Estimates from a network trained on simulations for possibly hypothetical materials (not calculations)

Formula; Symmetry; System; Theory; Diffusion barrier [eV]
Fe1 Mn1 O4 Y1; C2/m; Y vacancy (V_{Y}) diffusion, ion charge: 3, path: the easiest; ML-r2SCAN on a learned potential's paths; 1.9
As4 Ga3 In1; Pmn21; interstitial In diffusion, ion charge: 2, path: the easiest; ML-HSE06 on a learned potential's paths; 0.7
La1 Mg9 Ru3; C2/m; Mg vacancy (V_{Mg}) diffusion, path: the easiest; ML-r2SCAN on a learned potential's paths; 0.5
O1 S3 Zn4; C2; Zn vacancy (V_{Zn}) diffusion, ion charge: 2, path: the easiest; ML-r2SCAN on a learned potential's paths; 0.9
magnesium titanate; R-3; interstitial Mg diffusion, ion charge: 2, path: the easiest; ML-r2SCAN on a learned potential's paths; 2.2
Nb2 O4 Rb1; Amm2; interstitial O diffusion, path: the easiest; ML-r2SCAN on a learned potential's paths; 0.7
Ag1 Hf1 Ti1; P4/nmm; Ag vacancy (V_{Ag}) diffusion, path: the easiest; ML-r2SCAN on a learned potential's paths; 0.6
Bi4CdO9; P2/c; Cd migration by the vacancy mechanism, charge: 3, path: the easiest; ML-HSE06 on a learned potential's paths; 2.1
Cu2 S4 Si1 Zn1; P-62m; interstitial Cu diffusion, ion charge: 1, path: the easiest; ML-r2SCAN on a learned potential's paths; 0.1
CrTe; P-6m2; Te migration by the interstitial mechanism, path: the easiest; ML-r2SCAN on a learned potential's paths; 0.2
Bi3 Fe2 O10 Sb1; P21; O vacancy (V_{O}) diffusion, ion charge: 2, path: the easiest; ML-HSE06 on a learned potential's paths; 0.7
Mn1 Pt2 Se6; P-31m; Pt vacancy (V_{Pt}) diffusion, ion charge: 1, path: the easiest; ML-r2SCAN+rVV10 on a learned potential's paths; 2.0
Cu1 Ge1 Ir1; P4/nmm; Ir vacancy (V_{Ir}) diffusion, path: the easiest; ML-r2SCAN on a learned potential's paths; 2.3
S3 Se1 Zn4; P-43m; interstitial Zn diffusion, ion charge: 2, path: the easiest; ML-HSE06 on a learned potential's paths; 0.7
Al14 Ti1; P42/mnm; interstitial Al diffusion, path: the easiest; ML-r2SCAN on a learned potential's paths; 0.3
AuMg2; Fm-3m; Mg migration by the interstitial mechanism, path: the easiest; ML-r2SCAN on a learned potential's paths; 0.5
B2 Ta1 W1; P21/m; B vacancy (V_{B}) diffusion, path: the easiest; ML-r2SCAN on a learned potential's paths; 1.4
Rb1 Sc5 Te8; C2/m; interstitial Te diffusion, path: the easiest; ML-r2SCAN+rVV10 on a learned potential's paths; 0.4
Ca2 S3; C2/m; interstitial Ca diffusion, ion charge: 2, path: the easiest; ML-HSE06 on a learned potential's paths; 0.7
Ba1 Ca1 S4 Si1; P21/m; Ba vacancy (V_{Ba}) diffusion, ion charge: 1, path: the easiest; ML-HSE06 on a learned potential's paths; 1.0
A15 Cr3Ge; -; Cr vacancy (V_{Cr}) diffusion, path: the easiest; ML-r2SCAN on a learned potential's paths; 1.0
scandium; P6/mmm; Sc vacancy (V_{Sc}) diffusion, path: the easiest; ML-r2SCAN on a learned potential's paths; 0.6
europium oxyiodide; P4/nmm; I vacancy (V_{I}) diffusion, path: the easiest; ML-r2SCAN+rVV10 on a learned potential's paths; 0.7
F6 Ga1 Pb1 Tl1; P312; F vacancy (V_{F}) diffusion, ion charge: 1, path: the easiest; ML-r2SCAN on a learned potential's paths; 0.2